A machine-learned model estimated all of the following values to approximate the stated functional; they are not calculations or measurements. Some random noise has been added.

For one Ru atom in an interstitial position at the SiGe(110) face beneath a layer of Ca5Ge3 (remark: an idealized interface), we find the ML-r2SCAN segregation energy per atom (most stable interface position minus a position inside the semiconductor) to be about -1.6 eV.
Using ML-r2SCAN, we find that the segregation energy (dopant energy at the best interface site minus that inside the semiconductor) for the amorphous La2O3/Si(001) interface with Be on the Si sublattice (remark: an idealized interface; a learned potential made the glass) is about -1.1 eV.
The ML-r2SCAN functional places the segregation energy (negative when the best interface site is more stable than a site inside the semiconductor) for one Au atom in an interstitial position at the interface between ZrNi3 and Si(001) (remark: an idealized interface) at -2.2 eV.
In this work, the energy of segregation (dopant at the optimal interface site minus dopant in the semiconductor) for a single Cr interstitial at the plane of contact between NiGe and SiGe(110) (remark: an idealized interface) at the ML-r2SCAN level is about -1.6 eV.
According to ML-r2SCAN, the segregation energy (final minus initial energy as the dopant leaves the semiconductor interior for the best interface site) for a substitutional Bi atom placed at the NbAl3-on-Si(001) interface (remark: an idealized interface) equals -0.64 eV.
For one Be atom in place of a host Si atom placed at the Sb-on-Si(001) interface (remark: an idealized interface), the ML-r2SCAN segregation energy (best interface site versus semiconductor bulk, negative values favour pile-up) is -1.0 eV.
ML-r2SCAN segregation energy (best interface site versus semiconductor bulk, negative values favour pile-up) for a substitutional N atom located at the SiGe(110)/Hf5Ge3 boundary (remark: an idealized interface): -5.0 eV.
The ML-r2SCAN prediction for the dopant segregation energy (positive if the dopant prefers the semiconductor interior to every interface site) of P on the Ge sublattice placed at the TiSi (FeB type)-on-Ge(110) interface (remark: an idealized interface) is about -2.1 eV.
Our ML-r2SCAN estimate of the segregation energy (final minus initial energy as the dopant leaves the semiconductor interior for the best interface site) for an interface between Ta and Si(110) containing one vanadium atom in an interstitial position (remark: an idealized interface) is -2.8 eV.
Question: For one Mg atom in place of a host Si atom at an interface site in the HfGe/Si(001) stack (remark: an idealized interface), what is the interface segregation energy (lowest-energy interface site minus semiconductor bulk site) in ML-r2SCAN? Answer: about -3.17 eV.
Question: For one B atom in place of a host Si atom at the junction of TaNi2 and Si(111) (remark: an idealized interface), what is the interface segregation energy (referenced to the dopant inside the semiconductor, negative if the best interface site attracts it) in ML-r2SCAN? Answer: -0.4 eV.
The short answer is that the ML-r2SCAN solute segregation energy (energy with the dopant at its preferred interface site less that with it in the semiconductor) for interstitial Sc in the interfacial region of Zn (hcp)/Si(110) (remark: an idealized interface) is about -2.5 eV.
